Predictions of a model fitted to DFT (not first-principles results)

Calculations on Cr on Nb's site in Bi7Nb3O18 [P1] with ML-HSE (remark: further charges may be stable) yield a (0/-) charge transition level above the VBM of 1.0 eV. Calculations on a P_S center in ordered Mg₀.₈Zn₀.₂S [I4̄m2] with ML-HSE (remark: further charges may be stable) yield a (0/-) charge transition level above the VBM of 1.8 eV. Calculations on a Ce_Ba center in Ba₆SrZr(BO₃)₆ [R3̄] with ML-HSE (remark: further charges may be stable) yield a (0/-) charge transition level above the VBM of 5.3 eV. Calculations on a Va_Ag center in silver copper aluminum telluride (AgCuAl₂Te₄) [I4̄2m] with ML-r²SCAN+rVV10 with HSE06 band edges (remark: further charges may be stable) yield a (0/-) charge transition level above the VBM of 0.1 eV. Calculations on a F_O center in nickel dioxide (NiO₂) [P3̄m1] with ML-r²SCAN+rVV10 with HSE06 band edges (remark: further charges may be stable) yield a (0/-) charge transition level above the VBM of 1.9 eV. Calculations on a N_S center in GeAsS [Pnna] with ML-r²SCAN+rVV10 with HSE06 band edges (remark: further charges may be stable) yield a (0/-) charge transition level above the VBM of 0.9 eV. With ML-r²SCAN with HSE06 band edges, we obtain for F on O's site in CaY2S2O9 [P21/c] (remark: further charges may be stable) a (0/-) charge transition level above the VBM of 3.3 eV. Calculations on Li on Sc's site in Sr2ScInTe5 [Cmc21] with ML-r²SCAN+rVV10 with HSE06 band edges (remark: further charges may be stable) yield a (0/-) charge transition level above the VBM of 0.2 eV. With ML-DD-RSH-CAM, we obtain for an Y_S center in beryllium sulfide (BeS) [F4̄3m] (remark: further charges may be stable) a (0/-) charge transition level above the VBM of 3.9 eV. Calculations on a Scᵢ center in lanthanum scandium gallium oxide (La₃Sc₂GaO₉) [R3m] with ML-r²SCAN with HSE06 band edges (remark: further charges may be stable) yield a (0/-) charge transition level above the VBM of 4.7 eV. With ML-HSE, we obtain for a Fᵢ center in BiY₂O₄F [P3₂] (remark: further charges may be stable) a (0/-) charge transition level above the VBM of 0.7 eV. Calculations on Ni on Mg's site in Mg3Al14O24 [Cm] with ML-r²SCAN with HSE06 band edges (remark: further charges may be stable) yield a (0/-) charge transition level above the VBM of 5.1 eV. With ML-HSE, we obtain for a P_Mg center in magnesium pyrophosphate (Mg₂P₂O₇) [P2₁/c] (remark: further charges may be stable) a (0/-) charge transition level above the VBM of 5.6 eV. With ML-r²SCAN with HSE06 band edges, we obtain for Li vacancy in LiLuO2 [I-42d] (remark: further charges may be stable) a (0/-) charge transition level above the VBM of 1.3 eV. With ML-HSE, we obtain for a Ni_Br center in Li₄(OH)₃Br [P2₁/m] (remark: further charges may be stable) a (0/-) charge transition level above the VBM of 4.5 eV. With ML-HSE, we obtain for an Al_F center in ordered Na₂.₇₅Li₀.₂₅AlF₆ [R3̄] (remark: further charges may be stable) a (0/-) charge transition level above the VBM of 7.3 eV. With ML-HSE, we obtain for an Al_Ge center in germanium diselenide (GeSe₂) [Fdd2] (remark: further charges may be stable) a (0/-) charge transition level above the VBM of 0.6 eV. Calculations on a Co_Hf center in Bi₆HfO₈(PO₄)₂ [C2] with ML-r²SCAN with HSE06 band edges (remark: further charges may be stable) yield a (0/-) charge transition level above the VBM of 1.2 eV. With ML-HSE, we obtain for a Hᵢ center in strontium peroxide (SrO₂) [C2/c] (remark: further charges may be stable) a (0/-) charge transition level above the VBM of 1.4 eV. Calculations on a samarium-on-palladium substitution in PdGeO4 [C2/m, No. 12] with ML-DD-RSH-CAM (remark: further charges may be stable; 4f levels left out) yield a (0/-) charge transition level above the VBM of 1.9 eV. With ML-HSE, we obtain for B on N's site in Li2CN2 [I4/mmm] (remark: further charges may be stable) a (0/-) charge transition level above the VBM of 3.3 eV. With ML-HSE, we obtain for a Re_W center in zinc tungstate (ZnWO₄) [P2/c] (remark: further charges may be stable) a (0/-) charge transition level above the VBM of 3.5 eV. Calculations on Mg on O's site in MgCd2O3 [P3] with ML-DD-RSH-CAM (remark: further charges may be stable) yield a (0/-) charge transition level above the VBM of 3.6 eV. With ML-HSE, we obtain for a Cl_O center in neodymium gallium oxide (Nd₃GaO₆) [Cmc2₁] (remark: further charges may be stable; 4f levels left out) a (0/-) charge transition level above the VBM of 4.6 eV.